Estimates for ideal, clean interfaces

Q: What does surrogate r²SCAN+rVV10 give for L10 MnPt (001) on top of cubic Ir (100)?
A: The separation work is 5.52 J/m².

Task: estimate the surrogate r²SCAN+rVV10 result for rhombohedral RbLaO2 (0001) on top of cubic GeTe (111).
Answer: separation work 0.34 J/m²

Q: What does surrogate r²SCAN+rVV10 give for hexagonal VB2 (10-12) on top of hexagonal YGa2 (0001)?
A: The separation work is 3.18 J/m².

Q: What does surrogate r²SCAN+rVV10 give for bcc Cr (100) on top of tetragonal PrOCl (001) (remark: this method failed a lab check: work of separation)?
A: The separation work is 0.53 J/m².

Q: What does surrogate r²SCAN+rVV10 give for rhombohedral B13C2 (0001) on top of B2 HoRh (111)?
A: The separation work is 4.1 J/m².

Task: estimate the surrogate r²SCAN+rVV10 result for orthorhombic YGe (010) on top of hexagonal Li3As (10-10) (remark: this method failed a lab check: work of separation).
Answer: separation work 0.98 J/m²

Q: What does surrogate r²SCAN+rVV10 give for cubic Nb3Al2C (100) on top of scheelite-type ZrGeO4 (001) (remark: this method failed a lab check: work of separation)?
A: The separation work is 2.23 J/m².

Task: estimate the surrogate r²SCAN+rVV10 result for α-Ge3N4 (10-10) on top of cubic GeTe (110).
Answer: separation work 1.76 J/m²

Q: What does surrogate r²SCAN+rVV10 give for cubic YPt3 (110) on top of cubic InP (100) (remark: this method failed a lab check: work of separation)?
A: The separation work is 3.48 J/m².

Task: estimate the surrogate r²SCAN+rVV10 result for orthorhombic NiSi (011) on top of cubic YMg (100).
Answer: separation work 3.08 J/m²

Task: estimate the surrogate r²SCAN+rVV10 result for L12 VIr3 (110) on top of orthorhombic CaAg (001).
Answer: separation work 3.35 J/m²

Task: estimate the surrogate r²SCAN+rVV10 result for pyrite-type PdSb2 (111) on top of rhombohedral Ba2PCl (01-12) (remark: this method failed a lab check: work of separation).
Answer: separation work 1.17 J/m²

Task: estimate the surrogate r²SCAN+rVV10 result for rhombohedral Ni3Se2 (10-11) on top of tetragonal Sr4As2O (001) (remark: this method failed a lab check: work of separation).
Answer: separation work 0.8 J/m²

Q: What does surrogate r²SCAN+rVV10 give for orthorhombic ScGe (001) on top of γ-AgI (110) (remark: this method failed a lab check: work of separation)?
A: The separation work is 0.99 J/m².

Q: What does surrogate r²SCAN+rVV10 give for P63/mmc Zr2InN(0001) on Cmcm LaRh(111)?
A: The separation work is 3.02 J/m².

Q: What does surrogate r²SCAN+rVV10 give for η′-Cu6Sn5 (100) on top of rhombohedral RhF3 (10-14) (remark: this method failed a lab check: work of separation)?
A: The separation work is 2.54 J/m².